Estimated by a model fitted to DFT

BaPdS2(110) [Cmcm] covered by InN(11-20) [P63mc]
functional: surrogate r2SCAN+rVV10
work of separation W_sep: 0.96 J/m²